monoclinic La$_2$Ti$_4$O$_{11}$ in C2/c, no. 15, (10$\bar{1}$) surface plane, from the bulk band edges
functional: ML-r²SCAN
E$_{vac}$ − E$_{VBM}$: 7.06 eV

WMgCaBaO₆ in P1, #1, F_O
functional: ML-DD-RSH-CAM
remark: further charges may be stable
trap level E$_t$ − E$_v$ (0/1+): 4.62 eV

SrMg$_2$Bi$_2$(10$\bar{1}$1) (P$\bar{3}$m1) on Ir$_2$P(110) (Fm$\bar{3}$m)
functional: ML-r2SCAN+rVV10
remark: this method failed a lab check
work of separation per unit area: 1.72 J m⁻²

tetragonal Re$_2$TiO$_6$ in P4$_2$/mnm, no. 136
functional: ML-r2SCAN+U+rVV10
predicted E$_{gap}$: 0.48 eV

Fm-3m Ni(111) on Fd-3m Si(110)
functional: ML-r2SCAN+rVV10
remark: this method failed a lab check
work of separation per unit area: 3.88 J m⁻²

a-As-Te-S (31 at.% Te and 7 at.% S, balance As)
functional: ML-r2SCAN+D3
remark: a learned potential made the glass
E$_{form}$: 0.11 eV/atom

rhombohedral Sc$_3$Rh$_6$Ga$_2$Pb in R$\bar{3}$, no. 148
functional: ML-r²SCAN
incompressibility: 165 GPa

Pt3Ti in Pm-3n, (111) surface
functional: ML-r²SCAN
surface formation energy: 1.92 J m⁻²

zincblende MgS, (110) surface plane
functional: an ML model of the study of adsorption in HSE06 (starting from r2SCAN's structures)
HSE06 ΔE$_{ads}$(S): 0.75 eV

orthorhombic WCoNi$_2$ in Cmcm, no. 63, neutral vacancy on the cobalt sublattice (V$_{Co}$), under cobalt-rich conditions
functional: ML-r²SCAN
defect formation energy: 1.84 eV

trigonal BaSrZn$_2$O$_2$Se$_2$ in P3m1, no. 156, lithium substitutional on zinc (Li$_{Zn}$)
functional: ML-r2SCAN with HSE06 band edges
remark: further charges may be stable
acceptor ionization energy (1-/0): 0.60 eV

amorphous tin indium aluminum oxide (In/(Sn+In+Al) = 0.18, Al/(Sn+In+Al) = 0.13)
functional: ML-r2SCAN+rVV10
remark: a learned potential made the glass
mass density: 6.33 g cm⁻³

CuAu(101) bonded to ZnWO$_4$(010)
functional: ML-r2SCAN+rVV10 with HSE06 band edges
Schottky barrier Φ$_n$: 0.89 eV

Sc4Tl6Te6Se4S5 in P-1
functional: ML-r2SCAN+rVV10
predicted E$_{gap}$: 0.43 eV

amorphous SiO$_2$/HfO$_2$ with a mixed-oxide dipole layer (50% P, 50% Y)
functional: ML-r²SCAN
remark: a learned potential made the glass; this method failed a lab check; the HfO2 is largely crystalline
V$_t$ shift: -0.332 V

orthorhombic Y$_3$Ag$_3$Al$_8$ in Pccm, no. 49
functional: ML-r²SCAN
incompressibility: 89 GPa